Surrogate-model predictions

Within surrogate r2SCAN+rVV10, Pm-3m YZn(100) on Cmc21 Y3GaO6(110) (remark: this method failed a lab check: work of separation) is found to have a work per unit area to separate the interface into two free surfaces of 1.54 J/m2.